Estimated by a model fitted to DFT

Q: What does estimated r2SCAN+rVV10 give for RuAl(110)/Ti-terminated Ti2SC(0001) (211 MAX type) (remark: this method has passed no lab check, and failed one on pairs that react)?
A: The ideal work of separation is 4.8 J m⁻².